# Surrogate-model predictions for known or invented materials (not calculations)

Within ML-r2SCAN+U shifted to the HSE06 gap, rhombohedral Ra2CaCo2O6 (space group R-3m, #166) is found to have a refractive index at long wavelengths of 1.96.
Within ML-r2SCAN+rVV10, monoclinic In8TeAs6Se2 (space group C2, #5) is found to have an electron density of states mass of 0.050 m_e.